Surrogate-model predictions

Formula; Symmetry; System; Theory; Result
alpha-quartz SiO2; #154; complex of As at the Si position and a Cu interstitial defect; ML-HSE; E_bind ((As_Si-Cu_i)^2- formed from As_Si^- + Cu_i^-, positive = bound) 0.26 eV
3C-SiC; #216; Ta hopping between interstitial positions, net charge 0; ML-predicted HSE; migration barrier 1.56 eV